Surrogate-model predictions

At the surrogate r²SCAN+rVV10 level, Si2N2O (100) [Cmc21] covered by LiPb (01-12) [R-3m] (remark: this method failed a lab check: work of separation) shows a separation work of 2.23 J m-2. According to surrogate r²SCAN+rVV10, I4/mmm MoSi2(001) on I41/amd HfSiO4(110) (remark: this method failed a lab check: work of separation) has a separation work of 1.08 J m-2. According to surrogate r²SCAN+rVV10, SrP (10-10) [P-62m] covered by Rh2P (100) [Fm-3m] (remark: this method failed a lab check: work of separation) has a separation work of 3.09 J m-2. According to surrogate r²SCAN+rVV10, P6/mmm TiB2(10-11) on Fm-3m Ag(111) has a separation work of 2.16 J m-2. According to surrogate r²SCAN+rVV10, I4/mcm Ta2Si(112) on P-3m1 MgBe2N2(0001) (remark: this method failed a lab check: work of separation) has a separation work of 1.8 J m-2. According to surrogate r²SCAN+rVV10, AlAs (111)A [F-43m] covered by Pr2O2Se (0001) [P-3m1] has a separation work of 1.75 J m-2. According to surrogate r²SCAN+rVV10, Ge (111) [Fd-3m] covered by CaAg (010) [Cmcm] (remark: this method failed a lab check: work of separation) has a separation work of 1.86 J m-2. According to surrogate r²SCAN+rVV10, TaRu (110) [P4/mmm] covered by Pt2Ge3 (201) [Pnma] has a separation work of 3.7 J m-2. According to surrogate r²SCAN+rVV10, P63/mmc C(0001) on Imma BaAg2(112) has a separation work of 0.53 J m-2. At the surrogate r²SCAN+rVV10 level, CaSe (100) [Fm-3m] covered by VH2 (111) [Fm-3m] (remark: this method failed a lab check: work of separation) shows a separation work of 0.46 J m-2. According to surrogate r²SCAN+rVV10, TiH2 (112) [I4/mmm] covered by YGe (111) [Cmcm] has a separation work of 1.69 J m-2. According to surrogate r²SCAN+rVV10, Sb2Te3 (0001) [R-3m] covered by SrAg5 (10-10) [P6/mmm] (remark: this method failed a lab check: work of separation) has a separation work of 1.09 J m-2. At the surrogate r²SCAN+rVV10 level, ErNiSb (110) [F-43m] covered by Y2C (0001) [R-3m] (remark: this method failed a lab check: work of separation) shows a separation work of 2.19 J m-2. According to surrogate r²SCAN+rVV10, Ta (111) [Im-3m] covered by PtSn2 (111) [Fm-3m] has a separation work of 3.8 J m-2. At the surrogate r²SCAN+rVV10 level, BaI2 (101) [Pnma] covered by Cu6Sn5 (001) [C2/c] (remark: this method failed a lab check: work of separation) shows a separation work of 0.46 J m-2. At the surrogate r²SCAN+rVV10 level, BiVO4 (010) [Pbcn] covered by LaAlO3 (11-20) [R-3c] shows a separation work of 1.02 J m-2.